formula; space group; functional; remark; result
BaBr2(101) [Pnma]/AlN(10-10) [P63mc] interface; -; ML-r²SCAN+rVV10; this method failed a lab check; work of separation 0.79 J/m²
Ga2Te2Se; Cc; ML-DD-r²SCANH with spin-orbit coupling; -; predicted band gap 1.85 eV